At the ML-r²SCAN+rVV10 level, a (0001) slab of sodium cadmium bromide Na₄CdBr₆ (R-3c) (from the bulk band edges) shows a valence band maximum below the vacuum level of 7.01 eV.

At the ML-r²SCAN+U and HSE06 level, RhPtSbO₆ (P-31c) shows a high-frequency dielectric constant of 6.65.

According to ML-r²SCAN+rVV10, a (12-1) slab of Ni-Pd-Pt compound NiPd₂Pt₃ (C2/c) has a γ_surf of 2.06 J m⁻².

According to ML-r²SCAN+rVV10, amorphous B86Li14 oxide (remark: a learned potential made the glass) has a modulus of elasticity in tension of 41.8 GPa.

According to ML-HSE06, on the structure from r²SCAN, Ba2HfCr2GeO12 (P-1) has an ion-clamped dielectric constant from the HSE06 hybrid functional of 3.48.

At the ML model of a dielectric-dependent hybrid + SOC level, the β-Al₁.₅In₀.₂₅Ga₀.₂₅O₃/β-Al₁.₂₅In₀.₅Ga₀.₂₅O₃ heterojunction, coherently strained to (010)-oriented β-Al₀.₂₅Ga₁.₇₅O₃ (remark: this method failed a lab check) shows a band offset VBM(β-Al₁.₅In₀.₂₅Ga₀.₂₅O₃) − VBM(β-Al₁.₂₅In₀.₅Ga₀.₂₅O₃) of -0.06 eV.

At the ML-r²SCAN+U level, Rb₂Cu₃Ge₄SiO₁₄ (P-1) shows a G of 29.8 GPa.

At the ML-r²SCAN+rVV10 with HSE06 band edges level, 1L PtSe₂ supported on IrTe₂ (remark: this method failed a lab check) shows an E_c − E_F at the interface of 0.81 eV.

At the ML-r²SCAN with HSE06 band edges level, Ca on Cu's site in Cu2CdSiSeS3 (Cm) (in the growth that favours it most) (remark: further charges may be stable) shows a formation energy for E_F in the middle of the band gap of 1.71 eV.

At the ML-DFT-HSE06 level, Rb2Mg5B4N8 (C2/c) shows a predicted E_gap of 3.67 eV.

According to ML-r²SCAN+rVV10, the rubidium praseodymium sulfide RbPrS₄ (P4/nbm) (remark: without LO-TO splitting) has a maximum zone-center phonon frequency (no LO-TO splitting) of 487 cm^-1.

According to ML-r²SCAN+rVV10 with HSE06 band edges, hexagonal TaSi₂(0001) on top of cubic ScPtSb(110) (remark: this method failed a lab check) has an E_c − E_F at the interface of 0.82 eV.

According to an ML model of a learned potential, a-Ge₁₀S₉₀ has a density of 2.12 g cm⁻³.

At the ML-DFT-r2SCAN level, a-B₄₈Zr₄₃Sc₉ (remark: a learned potential made the glass; the modulus is about 15% above a fully relaxed glass's) shows a modulus of elasticity in tension of 156 GPa.

According to ML-DFT-HSE06, BeSiSb₂ (Pna2₁) has a predicted E_gap of 0.88 eV.

According to ML-r²SCAN and r²SCAN+rVV10, Sr14Sn3Bi12 (R3) has a high-frequency dielectric constant of 13.9.